Estimated by a model fitted to DFT

Compound, Symmetry, Case, Functional, Remark, Result
3C-SiC, #216, "diffusion of the S_{C}-V_{C} complex, charge state +2", ML-predicted r2SCAN, -, migration barrier 5.32 eV
Si, -, manganese in an interstitial position neighboring chlorine in an interstitial position (Mn_{i}–Cl_{i}), ML-HSE06, -, binding energy (positive if they attract) (Cl_i(+1) + Mn_i(0) → Cl_i–Mn_i(+1)) 0.99 eV
AlN, -, sodium atom occupying an aluminum lattice site neighboring a barium atom occupying an aluminum lattice site (NaAl–BaAl), surrogate HSE06, -, binding energy (positive if they attract) (between neutral defects) 1.32 eV
cubic BAs, #216, fluorine atom occupying an arsenic lattice site neighboring a fluorine atom occupying an arsenic lattice site (FAs–FAs), surrogate HSE06, -, binding energy (positive if they attract) (F_As(+1) + F_As(+1) → F_As–F_As(+2)) 1.22 eV
β-Ga2O3, C2/m, B on Ga's site next to Be on Ga's site, ML-HSE06, -, binding energy (positive if they attract) (B_Ga(+1) + Be_Ga(0) → B_Ga–Be_Ga(+1)) 0.38 eV
diamond-cubic Ge, Fd-3m, "Cl on Ge's site next to interstitial vanadium (V, which isn't a vacancy)", ML-predicted HSE06, shallow levels aren't counted, transition level above valence band (+1/0) 0.35 eV
wurtzite GaN, P63mc, Y on Ga's site next to a vacancy of Ga, surrogate HSE06, -, binding energy (positive if they attract) (between neutral defects) 0.57 eV
InP, -, "migration of the copper interstitial, charge state +2", ML-r2SCAN, -, migration barrier 0.71 eV
rutile GeO2, P42/mnm, "Ba on Ge's site next to interstitial vanadium (V, which isn't a vacancy)", estimated HSE06, shallow levels aren't counted, transition level above valence band (+1/0) 2.88 eV
2H-WS2, -, silicon atom occupying a sulfur lattice site neighboring a chlorine atom occupying a sulfur lattice site (SiS–ClS), surrogate HSE06, -, binding energy (positive if they attract) (Cl_S(+1) + Si_S(0) → Cl_S–Si_S(+1)) 0.19 eV
monoclinic ZrO2, #14, "migration of the chromium interstitial, charge state 0", ML-predicted r2SCAN, -, migration barrier 2.41 eV
alpha-quartz SiO2, P3221, Cd on Si's site next to a vacancy of O, surrogate HSE06, -, binding energy (positive if they attract) (Cd_Si(-2) + v_O(0) → Cd_Si–v_O(-2)) 1.24 eV
tetragonal rutile SnO2, -, tin-on-oxygen antisite neighboring a lanthanum atom occupying a tin lattice site (SnO–LaSn), ML-predicted HSE06, -, binding energy (positive if they attract) (La_Sn(-1) + Sn_O(+2) → La_Sn–Sn_O(+1)) 1.91 eV
theta-Al2O3, #12, magnesium atom occupying an aluminum lattice site neighboring a lithium atom occupying an aluminum lattice site (MgAl–LiAl), surrogate HSE06, -, binding energy (positive if they attract) (Li_Al(0) + Mg_Al(0) → Li_Al–Mg_Al(0)) 0.77 eV
monoclinic HfO2, -, manganese in an interstitial position neighboring fluorine in an interstitial position (Mn_{i}–F_{i}), ML-estimated HSE06, -, binding energy (positive if they attract) (F_i(0) + Mn_i(+4) → F_i–Mn_i(+4)) 0.79 eV
molybdenite (MoS2), #194, vanadium in an interstitial position neighboring a phosphorus atom occupying a sulfur lattice site, ML-predicted HSE06, -, binding energy (positive if they attract) (P_S(-1) + vanadium_i(+2) → P_S–vanadium_i(+1)) 1.1 eV
C, Fd-3m, Ge on C's site next to interstitial Mn, ML-predicted HSE06, -, binding energy (positive if they attract) (between neutral defects) 0.57 eV
α-SnO, -, fluorine in an interstitial position neighboring a magnesium atom occupying a tin lattice site (F_{i}–Mg_{Sn}), estimated HSE06, -, binding energy (positive if they attract) (between neutral defects) 0.52 eV
InGaZnO4, #10, "tin atom occupying a zinc lattice site neighboring a magnesium atom occupying an indium lattice site (SnZn–MgIn), ordered arrangement of the alloy atoms", ML-predicted HSE06, -, binding energy (positive if they attract) (Mg_In(-1) + Sn_Zn(+2) → Mg_In–Sn_Zn(+1)) 0.68 eV
cubic Sc2O3, -, calcium atom occupying a scandium lattice site neighboring a calcium atom occupying a scandium lattice site (CaSc–CaSc), ML-HSE06, -, binding energy (positive if they attract) (Ca_Sc(0) + Ca_Sc(0) → Ca_Sc–Ca_Sc(0)) 0.72 eV
ZnTe, -, lithium in an interstitial position neighboring a tellurium vacancy (Li_{i}–V_{Te}), surrogate HSE06, -, binding energy (positive if they attract) (v_Te(0) + Li_i(+1) → v_Te–Li_i(+1)) 0.42 eV
sinoite (Si2N2O), -, carbon in an interstitial position neighboring a germanium atom occupying a silicon lattice site (C_{i}–Ge_{Si}), ML-HSE06, -, binding energy (positive if they attract) (Ge_Si(-2) + C_i(-2) → Ge_Si–C_i(-4)) -1.59 eV
zircon-type HfSiO4, -, manganese atom occupying a hafnium lattice site neighboring a boron atom occupying a silicon lattice site (MnHf–BSi), estimated HSE06, -, binding energy (positive if they attract) (Fermi level at the conduction band's bottom) -0.93 eV
Ru, -, diffusion of the Li_{Ru}-V_{Ru} complex, ML-predicted r2SCAN, -, migration barrier 1.89 eV
ZnO, -, beryllium in an interstitial position neighboring a strontium atom occupying a zinc lattice site (Be_{i}–Sr_{Zn}), surrogate HSE06, -, binding energy (positive if they attract) (Sr_Zn(0) + Be_i(+2) → Sr_Zn–Be_i(+2)) 0.18 eV
C-type Y2O3, -, zinc atom occupying an yttrium lattice site neighboring a germanium atom occupying an yttrium lattice site (ZnY–GeY), estimated HSE06, -, binding energy (positive if they attract) (Fermi level at mid-gap) 0.71 eV
HfZrO4, #7, "copper in an interstitial position neighboring an yttrium atom occupying a zirconium lattice site (Cu_{i}–Y_{Zr}), ordered arrangement of the alloy atoms", estimated HSE06, -, binding energy (positive if they attract) (Fermi level at the conduction band's bottom) 0.14 eV
A-type La2O3, -, barium atom occupying a lanthanum lattice site neighboring an aluminum atom occupying a lanthanum lattice site (BaLa–AlLa), ML-HSE06, shallow levels aren't counted, transition level below conduction band (0/-1) 4.41 eV
rhombohedral LaAlO3, #167, niobium atom occupying a lanthanum lattice site neighboring a nitrogen atom occupying an oxygen lattice site (NbLa–NO), ML-predicted HSE06, shallow levels aren't counted, transition level above valence band (+3/+2) 1.26 eV
sphalerite (ZnS), -, carbon in an interstitial position neighboring an antimony atom occupying a zinc lattice site (C_{i}–Sb_{Zn}), ML-estimated HSE06, -, binding energy (positive if they attract) (Sb_Zn(0) + C_i(-1) → Sb_Zn–C_i(-1)) 1.54 eV
ceria (CeO2), Fm-3m, vacancy of O next to interstitial C, ML-estimated HSE06, -, binding energy (positive if they attract) (v_O(0) + C_i(0) → v_O–C_i(0)) 2.02 eV
bixbyite In2O3, #206, "migration of the germanium interstitial, charge state +4", ML-predicted r2SCAN, -, migration barrier 1.55 eV